# Surrogate-model predictions for possibly hypothetical materials

ML-DFT-r2SCAN run on Zn₃Ho₂Dy₂ (R3̄m, no. 166) finished: states at Fermi level = 0.78 per eV per atom